Machine-learned estimates follow: all values approximate what the named method would give, and none is a calculation or measurement. Some random noise has been added.

Entry for a layer of Sb(0001) on a substrate of S-ended Ti2SC(0001) (211 MAX structure) with H at an areal density of 5.7 nm^-2 sandwiched between them (remark: not checked against measurements): ML-r2SCAN relaxed work of separation = 0.2 J/m2.
For a layer of Bi(0001) on a substrate of MoN-ended MoN(11-20) (δ-MoN structure) with F at 4.5 atoms per nm² sandwiched between them (remark: this method has passed no lab check, and failed one on pairs that react), the relaxed interfacial work of separation expected from ML-r2SCAN+rVV10 is about 0.8 J/m2.
With the ML-r2SCAN functional, the relaxed separation work for an overlayer of Au(001) on CaWO4(001) (scheelite structure) with 0.69 ML of B at the buried interface (remark: not checked against measurements) works out to 0.55 J/m2.
If you need the relaxed separation energy per unit area for Na(110) on TiSi2(001) (C54 structure) with N at a coverage of 1.25 ML trapped beneath the film (remark: this method has passed no lab check, and failed one on pairs that react), ML-r2SCAN+rVV10 gives 0.93 J/m².
In ML-r2SCAN+rVV10, the relaxed interfacial work of separation associated with a film of Ir(111) on rock salt-type TiN(110) with an amount of H equivalent to 0.80 ML at the interface (remark: this method has passed no lab check, and failed one on pairs that react) is 1.8 J/m².
Modelling MgO(110) (rock salt structure) coated with Cr(110), with 6.7 atoms of H per square nanometre at the boundary (remark: this method failed a lab check: a work of adhesion's change between two substrates) with ML-r2SCAN+rVV10, one finds that the relaxed work of separation (impurity left on the energetically preferred surface) is 1.8 J/m².
The ML-r2SCAN+rVV10 prediction for the relaxed film-substrate work of separation of HfO2(210) (polar orthorhombic hafnia structure) covered first with 2.6 H atoms per square nanometre and then with Ag(001) (remark: this method failed a lab check: a work of adhesion's change between two substrates) is about 1.0 J/m2.
ML-r2SCAN puts the relaxed separation work (lower of the values for leaving the impurity on the film or on the substrate) for a film of Pb(001) on LiNbO3(11-20) (lithium niobate structure) with 7.3 O atoms per square nanometre at the interface (remark: not checked against measurements) at about 0.3 J/m².
